Estimated by a model fitted to DFT

Calculations on interstitial Na next to interstitial Si in 3C-SiC in F-43m with ML-predicted HSE yield a binding energy of the complex for n-type limit, E_F = E_c (energy released on pairing) of 0.72 eV.

Calculations on the In_B–Sn_B center in cubic BAs with ML-estimated HSE yield a binding energy of the complex for n-type limit, E_F = E_c (energy released on pairing) of -0.36 eV.